Estimates, from a fitted model

# ML-estimated thermal conductivity k [W/(m K)]; ML-estimated volume per atom [Å³]; ML-estimated Debye temperature [K]
Fe1.982BeMn0.018O4 is 9.3, 9.6, 650
TiCuAs is 3.68, 14.7, 350
ZnAsTe is 3.21, 25, 220
BaNi2As1.8P0.2 is 13.7, 19.9, 240
La3GaPdPt3Se10 is 1.03, 24, 210
CaS0.5Se0.5 [Fm-3m] is 9.0, 25, 370
W4N2.58In0.42 is 12.7, 12.3, 350
Sn3Se4Cl [P-1] is 0.84, 27, 170